Estimated by a model fitted to DFT

When an I atom occupying a Se site next to Sc in place of one Zn atom in zinc-blende ZnSe (F-43m) is calculated with ML-predicted HSE06, the binding energy at E_F = the valence band's top is -0.41 eV.